# ML estimates

compound	method	remark	work of separation [J/m²]
Tl(0001)/CuAl2-type Ta2Si(101)	ML-r2SCAN+rVV10	this method failed a lab check	1.9
Zn(0001)/wolframite-type ZnWO4(010)	ML-r2SCAN+rVV10	this method failed a lab check	0.5
Sb(0001)/rock salt-type TaC(001)	ML-r2SCAN+rVV10	this method failed a lab check	0.7
NiAl(110) on LaGaO3(010) (orthorhombic perovskite structure)	ML-r2SCAN+rVV10	this method failed a lab check	2.2
Sr(111)/rock salt-type NaF(001)	ML-r2SCAN+rVV10	this method failed a lab check	0.3
Ga(010)/CrB-type VB(101)	ML-r2SCAN+rVV10	this method failed a lab check	2.9
RuAl(110)/GeO2(100) (rutile type)	ML-r2SCAN+rVV10	this method failed a lab check	1.6
Y(0001)/rhombohedral perovskite-type LaAlO3(10−10)	ML-r2SCAN+rVV10	this method failed a lab check	1.8
Mo(110)/B-ended aluminium diboride-type HfB2(0001)	ML-r2SCAN+rVV10	this method failed a lab check	6.1
Ag(001)/B-type pentoxide-type Nb2O5(110)	ML-r2SCAN+rVV10	this method failed a lab check	0.8
CuAu(101)/Sn-ended orthorhombic perovskite-type CaSnO3(010)	ML-r2SCAN+rVV10	this method failed a lab check	1.4
Pd(001) on MgGa2O4(001) (spinel structure)	ML-r2SCAN+rVV10	this method failed a lab check	1.1
In(101)/anti-anatase-type Mo2N(100)	ML-r2SCAN+rVV10	this method failed a lab check	2.1
Pt3Sn(111)/anti-anatase-type Mo2N(001)	ML-r2SCAN+rVV10	this method failed a lab check	3.3
CuZn(110) on PbO(001) (litharge structure)	ML-r2SCAN+rVV10	this method failed a lab check	0.5
Ag(111) on Sc-ended ScB2(0001) (aluminium diboride structure)	ML-r2SCAN+rVV10	this method failed a lab check	2.8
Sb(0001)/B-type pentoxide-type Ta2O5(110)	ML-r2SCAN+rVV10	this method failed a lab check	0.4
Ni(111)/MnP-type NiGe(011)	ML-r2SCAN+rVV10	this method failed a lab check	3.0
Ga(010)/W-ended CuAl2-type W2B(001)	ML-r2SCAN+rVV10	this method failed a lab check	3.7
Pb(111)/rock salt-type KCl(001)	ML-r2SCAN+rVV10	this method failed a lab check	0.2
Zr(0001) on Ta-ended Ta2B(001) (CuAl2 structure)	ML-r2SCAN+rVV10	this method failed a lab check	4.1
Pb(001)/aluminium diboride-type YB2(10−11)	ML-r2SCAN+rVV10	this method failed a lab check	1.5
Ce(111)/SiO2(0001) (quartz type)	ML-r2SCAN+rVV10	this method failed a lab check	0.3
Ni(001)/scheelite-type CaWO4(112)	ML-r2SCAN+rVV10	this method failed a lab check	1.0
RuAl(110) on MgF2(110) (rutile structure)	ML-r2SCAN+rVV10	this method failed a lab check	0.6
Cu3Au(111)/TiSi-ended Mn5Si3-type Ti5Si3(0001)	ML-r2SCAN+rVV10	this method failed a lab check	3.0
Sn(100)/rock salt-type KBr(110)	ML-r2SCAN+rVV10	this method failed a lab check	0.3
RuAl(110)/TiSi-ended Mn5Si3-type Ti5Si3(10−11)	ML-r2SCAN+rVV10	this method failed a lab check	3.9
Sn(100)/wolframite-type ZnWO4(010)	ML-r2SCAN+rVV10	this method failed a lab check	0.4
Ag(111) on ReB2(11−20) (rhenium diboride structure)	ML-r2SCAN+rVV10	this method failed a lab check	2.8
AgMg(110)/Al2O3(100) (β-gallia type)	ML-r2SCAN+rVV10	this method failed a lab check	0.5
AgMg(110)/La-ended X1 oxyorthosilicate-type La2SiO5(010)	ML-r2SCAN+rVV10	this method failed a lab check	0.9